Output of a DFT surrogate (not simulated directly)

With ML-r²SCAN with HSE06 band edges, we obtain for IrO2 on Si(001) (remark: this method failed a lab check) an electron barrier of 0.56 eV.
With an ML model of a dielectric-dependent hybrid + spin-orbit coupling, we obtain for the PbTiO₃–YLuO₃ heterointerface, pseudomorphic on SrTiO₃(001) (remark: this method failed a lab check) a hole barrier from the first layer into the second of 0.69 eV.
With ML-r²SCAN, we obtain for Zr₂CuAu (Pmma, #51) a shear modulus of 49 GPa.
Calculations on Mg₄Ti₆Mn₆In₂C₉ (C2/m, #12) with ML-r²SCAN yield a bulk modulus of 111 GPa.
Calculations on TiO(SeO₃) (C2/c, #15) with ML-r²SCAN (remark: without LO-TO splitting) yield a top optical phonon of 893 cm-1.
Calculations on amorphous SiMgOxNy (Si:Mg = 72:28, O:N = 61:39) with ML-r²SCAN (remark: a learned potential made the glass) yield a static dielectric constant of 7.6.
With ML-r²SCAN, we obtain for the (0001) face of Ca₃Rh₄Si (R3̄m, #166) a work function of 2.58 eV.
With ML-GGA-PBEsol, we obtain for Ni2BeP (Fm-3m) an estimated band gap of 0.00 eV.